compound; theory; remark; conduction-band offset (second layer minus the first layer) [eV]
Ga0.25In0.75As/InP0.3125As0.6875 heterostructure, strained to InAs (001); ML-HSE06 + spin-orbit coupling; this method failed a lab check; 0.14
Al0.375Ga0.625As0.625P0.375/AlAs heterostructure, strained to GaAs (001); ML-HSE06 + spin-orbit coupling; this method failed a lab check; -0.16